Approximate values from a learned model for materials that may not exist.

Compound	Functional	Remark	Static relative permittivity εr
amorphous silicon lanthanum oxynitride (Si0.75La0.25O0.594N0.854)	ML-r2SCAN meta-GGA	a learned potential made the glass	12.5
amorphous Sb0.64S0.25Te0.11	ML-r2SCAN meta-GGA	a learned potential made the glass	38.9
amorphous Ta0.52Nb0.26Bi0.22Ox	ML-r2SCAN meta-GGA	a learned potential made the glass	22.5
amorphous La64C22Si14 oxynitride with 50% N	ML-r2SCAN meta-GGA	a learned potential made the glass	23.5
amorphous Hf33As18Se49	ML-r2SCAN meta-GGA	a learned potential made the glass	18.1
amorphous Ba40Al32Zn28 oxide	ML-r2SCAN meta-GGA	a learned potential made the glass	12.6
amorphous Ta0.45Ba0.41Te0.14Ox	ML-r2SCAN meta-GGA	a learned potential made the glass	14.2
amorphous aluminum yttrium silicon oxynitride (Al0.5Y0.39Si0.11O0.843N0.474)	ML-r2SCAN meta-GGA	a learned potential made the glass	13.5
amorphous W56La44 oxide	ML-r2SCAN meta-GGA	a learned potential made the glass	14.6
amorphous Si51Ni40In9 oxide	ML-r2SCAN meta-GGA	a learned potential made the glass	6.99
amorphous BLaAlOx (B:La:Al = 62:22:16)	ML-r2SCAN meta-GGA	a learned potential made the glass	9.2
amorphous Se0.63Te0.25Ge0.12	ML-r2SCAN meta-GGA	a learned potential made the glass	14.1
amorphous As40P25Ba18W17 oxide	ML-r2SCAN meta-GGA	a learned potential made the glass	9.0
amorphous Ba0.81Si0.19Ox	ML-r2SCAN meta-GGA	a learned potential made the glass	16.1
amorphous gallium silicon oxynitride (Ga0.92Si0.08O0.616N0.616)	ML-r2SCAN meta-GGA	a learned potential made the glass	12.3
amorphous B0.39Si0.32Al0.29Ox	ML-r2SCAN meta-GGA	a learned potential made the glass	4.47